Rough figures, taken from calculations and perturbed at random

zinc blende ZnS (F$\bar{4}$3m), interstitial palladium diffusion, q = 0 by approximate DFT (r2SCAN) -> E$_{mig}$ for 3D diffusion 0.25 eV